Estimated by a model fitted to DFT

P63/mmc Pm(0001) on R-3m KLaS2(0001) was studied in surrogate r²SCAN+rVV10 (remark: this method failed a lab check: work of separation), where its separation work equals 0.41 J/m^2. Within surrogate r²SCAN+rVV10, the In(101) (I4/mmm)/Ta₃B₂(110) (P4/mbm) interface is found to have a separation work of 3.12 J/m^2.